Rough figures, taken from calculations and perturbed at random

compound & symmetry & system & theory & binding energy (neutral pair from neutral constituents, > 0 is attractive) [eV] \\
\hline
wurtzite GaN & P63mc & Fe on Ga's site next to interstitial N & approximate DFT-HSE06 & 0.88 \\